Within ML-HSE06+SOC, a GaSb/In₀.₅₆₂₅Al₀.₄₃₇₅As₀.₅₆₂₅Sb₀.₄₃₇₅ heterostructure grown on GaSb(110) (remark: this method failed a lab check) is found to have an electron barrier from the first layer into the second of -0.2 eV.

Within ML-HSE06+SOC, a Hg₀.₄₃₇₅Zn₀.₅₆₂₅S₀.₅Se₀.₅/ZnCdS (6.25% Zn) heterostructure grown on Zn₀.₀₆₂₅Cd₀.₉₃₇₅S(001) (remark: this method failed a lab check) is found to have an electron barrier from the first layer into the second of 0.3 eV.

CdS0.875Te0.125/Hg0.625Zn0.375Se on AlAs(001) was studied in ML-HSE06+SOC (remark: this method failed a lab check), where its electron barrier from the first layer into the second equals -0.6 eV.

Within ML-HSE06+SOC, an AlAsP (68.75% P)/AlAsP (37.5% P) heterostructure grown on GaAs(001) (remark: this method failed a lab check) is found to have an electron barrier from the first layer into the second of 0.1 eV.

Within ML-HSE06+SOC, In0.5625Al0.0625Ga0.375As/In0.0625Al0.9375P on Al0.125Ga0.875Sb(001) (remark: this method failed a lab check) is found to have an electron barrier from the first layer into the second of 0.4 eV.

an InAsP (68.75% P)/In₀.₀₆₂₅Al₀.₈₇₅Ga₀.₀₆₂₅As heterostructure grown on InP(001) was studied in ML-HSE06+SOC (remark: this method failed a lab check), where its electron barrier from the first layer into the second equals 0.6 eV.

Within ML-HSE06+SOC, an InGaAs (50% In)/InGaP (68.75% In) heterostructure grown on AlP₀.₄₃₇₅Sb₀.₅₆₂₅(001) (remark: this method failed a lab check) is found to have an electron barrier from the first layer into the second of 0.4 eV.

an In₀.₄₃₇₅Al₀.₁₂₅Ga₀.₄₃₇₅As/In₀.₄₃₇₅Al₀.₃₁₂₅Ga₀.₂₅As heterostructure grown on InP(001) was studied in ML-HSE06+SOC (remark: this method failed a lab check), where its electron barrier from the first layer into the second equals 0.2 eV.

Within ML-HSE06+SOC, an InAsSb (81.25% Sb)/GaAsSb (93.75% Sb) heterostructure grown on InP(001) (remark: this method failed a lab check) is found to have an electron barrier from the first layer into the second of 0.5 eV.

Within ML-HSE06+SOC, a GaAsSb (25% Sb)/GaAs heterostructure grown on GaAs(001) (remark: this method failed a lab check) is found to have an electron barrier from the first layer into the second of 0.0 eV.

Within ML-HSE06+SOC, an InGaAs (75% In)/InAlAs (43.75% In) heterostructure grown on InP(001) (remark: this method failed a lab check) is found to have an electron barrier from the first layer into the second of 0.7 eV.

Within ML-HSE06+SOC, a GaAsSb (93.75% Sb)/MgSe heterostructure grown on InP(001) (remark: this method failed a lab check) is found to have an electron barrier from the first layer into the second of 0.1 eV.

a Hg₀.₅Cd₀.₅S₀.₆₂₅Se₀.₃₁₂₅Te₀.₀₆₂₅/AlAs heterostructure grown on AlAs₀.₅Sb₀.₅(001) was studied in ML-HSE06+SOC (remark: this method failed a lab check), where its electron barrier from the first layer into the second equals 1.2 eV.

a GaAsSb (87.5% Sb)/InAlP (56.25% In) heterostructure grown on InAs(001) was studied in ML-HSE06+SOC (remark: this method failed a lab check), where its electron barrier from the first layer into the second equals 0.0 eV.

Within ML-HSE06+SOC, GaAs/In0.6875Ga0.3125As on GaAs(001) (remark: this method failed a lab check) is found to have an electron barrier from the first layer into the second of -0.5 eV.

Within ML-HSE06+SOC, In0.1875Al0.8125Sb/In0.25Al0.4375Ga0.3125As0.0625Sb0.9375 on GaSb(001) (remark: this method failed a lab check) is found to have an electron barrier from the first layer into the second of -0.2 eV.

a ZnS/AlAs heterostructure grown on GaAs(001) was studied in ML-HSE06+SOC (remark: this method failed a lab check), where its electron barrier from the first layer into the second equals 0.1 eV.

an InAsP (31.25% P)/In₀.₇₅Al₀.₁₂₅Ga₀.₁₂₅As heterostructure grown on InP(001) was studied in ML-HSE06+SOC (remark: this method failed a lab check), where its electron barrier from the first layer into the second equals 0.0 eV.

In0.1875Ga0.8125As0.75Sb0.25/In0.375Ga0.625As on GaAs0.8125Sb0.1875(001) was studied in ML-HSE06+SOC (remark: this method failed a lab check), where its electron barrier from the first layer into the second equals -0.2 eV.

a GaAsSb (56.25% Sb)/AlAsSb (12.5% Sb) heterostructure grown on GaAs(001) was studied in ML-HSE06+SOC (remark: this method failed a lab check), where its electron barrier from the first layer into the second equals -0.2 eV.

an AlP/InGaP (12.5% In) heterostructure grown on GaP(001) was studied in ML-HSE06+SOC (remark: this method failed a lab check), where its electron barrier from the first layer into the second equals 0.6 eV.

Within ML-HSE06+SOC, an InGaAs (62.5% In)/AlPSb (62.5% Sb) heterostructure grown on ZnSe(110) (remark: this method failed a lab check) is found to have an electron barrier from the first layer into the second of 0.2 eV.

a ZnCdSe (31.25% Zn)/ZnCdSe (18.75% Zn) heterostructure grown on InP(001) was studied in ML-HSE06+SOC (remark: this method failed a lab check), where its electron barrier from the first layer into the second equals -0.1 eV.

an InGaAs (50% In)/In₀.₆₂₅Ga₀.₃₇₅As₀.₅P₀.₅ heterostructure grown on In₀.₃₇₅Al₀.₆₂₅As(001) was studied in ML-HSE06+SOC (remark: this method failed a lab check), where its electron barrier from the first layer into the second equals 0.2 eV.